Compound & Space group & Case & Theory & Heat of solution from its element [eV] \\
\hline
body-centered cubic zinc & - & dilute Bi dopant & ML-r2SCAN & 1.5 \\
indium (In) & I4/mmm, no. 139 & dilute Ga dopant & ML-r2SCAN & 0.4 \\
silver (Ag) & - & dilute In dopant & ML-r2SCAN & -0.3 \\
tin (Sn) & I4_1/amd, no. 141 & dilute Cu dopant & ML-r2SCAN & 0.7 \\
omega-hafnium & - & dilute Ba dopant & ML-r2SCAN & 3.1 \\
silicon (Si) & I4_1/amd, no. 141 & dilute Pt dopant & ML-r2SCAN & -0.9 \\
strontium (Sr) & I4/mmm, no. 139 & dilute Mo dopant & ML-r2SCAN & 2.1 \\
platinum (Pt) & - & dilute Sn dopant & ML-r2SCAN & -1.4 \\